| formula | method | remark | work of separation [J/m²] |
|---|---|---|---|
| P-3m1 AgScSe2(10-10) on P42/mnm TiO2(110), fit 2 | ML-r²SCAN+rVV10 | this method failed a lab check | 0.72 |
| cubic Li2S(110)/wurtzite-stannite Cu2CdSiS4(010) | ML-r²SCAN+rVV10 | this method failed a lab check | 0.56 |
| R-3 CaPdF6(11-20) on P42/nmc HfO2(001) | ML-r²SCAN+rVV10 | this method failed a lab check | 1.01 |
| benitoite-type BaTiSi3O9(0001)/orthorhombic Sr3P4(010) | ML-r²SCAN+rVV10 | this method failed a lab check | 1.60 |